Properties predicted by machine learning for known or invented materials:

Formula & Method & Remark & Predicted Tauc gap [eV] \\
\hline
amorphous (Nb$_{2}$O$_{5}$)$_{0.361}$(TiO$_{2}$)$_{0.639}$ & ML-r²SCAN with HSE06's shift & a learned potential made the glass; this method failed a lab check & 4.1 \\
amorphous (SiO$_{2}$)$_{0.667}$(B$_{2}$O$_{3}$)$_{0.13}$(MgO)$_{0.203}$ & ML-r²SCAN with HSE06's shift & a learned potential made the glass; this method failed a lab check & 7.0 \\
amorphous Al66Ti18Ta9Si7 oxide & ML-r²SCAN with HSE06's shift & a learned potential made the glass; this method failed a lab check & 4.4 \\
amorphous Si$_{0.72}$W$_{0.17}$Ba$_{0.11}$O$_{0.75}$N$_{0.88}$ & ML-r²SCAN with HSE06's shift & a learned potential made the glass; this method failed a lab check & 3.6 \\
amorphous Ga$_{4}$Se$_{14}$S$_{82}$ (at.%) & ML-r²SCAN with HSE06's shift & a learned potential made the glass; this method failed a lab check & 2.1 \\
amorphous (Ta$_{2}$O$_{5}$)$_{0.55}$(MgO)$_{0.45}$ & ML-r²SCAN with HSE06's shift & a learned potential made the glass; this method failed a lab check & 4.8 \\
amorphous Si50Ca38Zr12 oxide & ML-r²SCAN with HSE06's shift & a learned potential made the glass; this method failed a lab check & 5.8 \\
amorphous (HfO$_{2}$)$_{0.534}$(TiO$_{2}$)$_{0.419}$(Sc$_{2}$O$_{3}$)$_{0.047}$ & ML-r²SCAN with HSE06's shift & a learned potential made the glass; this method failed a lab check & 4.3 \\
amorphous Ag$_{35}$Bi$_{11}$Te$_{54}$ (at.%) & ML-r²SCAN with HSE06's shift & a learned potential made the glass; this method failed a lab check & 0.6 \\
amorphous Ta$_{12}$Ge$_{6}$Se$_{82}$ (at.%) & ML-r²SCAN with HSE06's shift & a learned potential made the glass; this method failed a lab check & 1.5 \\
amorphous Zr$_{0.52}$Hf$_{0.28}$Si$_{0.2}$O$_{1.04}$N$_{0.64}$ & ML-r²SCAN with HSE06's shift & a learned potential made the glass; this method failed a lab check & 3.5 \\
amorphous Bi$_{2}$O$_{3}$–La$_{2}$O$_{3}$ (61 mol% Bi$_{2}$O$_{3}$, 39 mol% La$_{2}$O$_{3}$) & ML-r²SCAN with HSE06's shift & a learned potential made the glass; this method failed a lab check & 3.2 \\